# Predictions of a model fitted to DFT for known or invented materials (not calculations)

| Compound | Space group | Case | Theory | Result |
|---|---|---|---|---|
| orthorhombic In$_{2}$Cu$_{2}$Si$_{2}$O$_{9}$ | No. 62 | - | ML-r²SCAN | directionally averaged lattice thermal conductivity κ$_{l}$ at 300 K for a monoisotopic composition (Peierls–Boltzmann equation, r2SCAN) 5.7 W/mK |
| monoclinic Sc$_{2}$S$_{2}$O | No. 12 | - | ML-r²SCAN | directionally averaged lattice thermal conductivity κ$_{l}$ at 300 K for a monoisotopic composition (Peierls–Boltzmann equation, r2SCAN) 6.5 W/mK |
| monoclinic Zr$_{2}$Sc$_{6}$TiO$_{15}$ | No. 14 | - | ML-r²SCAN | directionally averaged lattice thermal conductivity κ$_{l}$ at 300 K for a monoisotopic composition (Peierls–Boltzmann equation, r2SCAN) 3.9 W/mK |
| triclinic Ca$_{2}$Nb$_{2}$O$_{7}$ | No. 2 | at 300 K | ML-r²SCAN | isotopically pure lattice thermal conductivity 2.46 W/mK |